Properties predicted by machine learning for possibly hypothetical materials (not simulated directly)

Nb$_2$Sn$_4$B$_9$Rh$_{24}$ (space group No. 156)
functional: ML-r²SCAN
plasma energy: 2.2 eV